According to ML-DFT (r2SCAN), neutral V_Zn in ZnThO3 (Pnma) (Zn-rich conditions) has a formation enthalpy of 4.9 eV. At the ML-DFT (r2SCAN) level, neutral V_Fr in FrAuO2 (Cmcm) (Fr-rich conditions) shows a formation enthalpy of 4.2 eV. At the ML-DFT (r2SCAN) level, a neutral Sr vacancy in Sr2MgO4 (I41/acd) (Sr-rich) shows a formation enthalpy of 8.2 eV. At the ML-DFT (r2SCAN) level, neutral v_Ga in ZrV6Ga6 (Immm) (Ga-rich conditions) shows a formation enthalpy of 2.7 eV. According to ML-DFT (r2SCAN), neutral V_Ca in BaCaGe (Pnma) (Ca-rich conditions) has a formation enthalpy of 2.4 eV. At the ML-DFT (r2SCAN) level, neutral V_O in Ba2MoTeO8 (P2) (O-rich conditions) shows a formation enthalpy of 1.7 eV. According to ML-r2SCAN+U, neutral V_N in BaRe2Bi4N9O7 (Pmc2_1) (N-rich conditions) has a formation enthalpy of 0.3 eV. According to ML-DFT (r2SCAN), neutral V_Al in ZnInAlO4 (Cmcm) (Al-rich conditions) has a formation enthalpy of 11.4 eV. At the ML-DFT (r2SCAN) level, neutral V_Ga in SrGaGe (P6_3/mmc) (Ga-rich conditions) shows a formation enthalpy of 0.7 eV. At the ML-DFT (r2SCAN) level, neutral V_Ir in Sr2Ir2O7 (Fd-3m) (Ir-rich conditions) shows a formation enthalpy of 4.7 eV. According to ML-DFT (r2SCAN), neutral v_O in cubic HfV2O7 (Pa-3) (O-rich conditions) has a formation enthalpy of 5.0 eV. According to ML-r2SCAN+rVV10, a neutral Al vacancy in Sr3AlSb3 (Cmce) (Al-rich) has a formation enthalpy of 2.3 eV. According to ML-DFT (r2SCAN), neutral V_Hf in Hf3Co20B6 (Fm-3m) (Hf-rich conditions) has a formation enthalpy of 3.5 eV. At the ML-DFT (r2SCAN) level, neutral V_Nb in Ti7NbN8 (Fm-3m) (Nb-rich conditions) shows a formation enthalpy of 1.4 eV. At the ML-DFT (r2SCAN) level, neutral V_Pt in Cs2PtF6 (Fmmm) (Pt-rich conditions) shows a formation enthalpy of 8.7 eV. According to ML-DFT (r2SCAN), neutral V_Te in TaRhTe4 (Pmn2_1) (Te-rich conditions) has a formation enthalpy of 1.9 eV.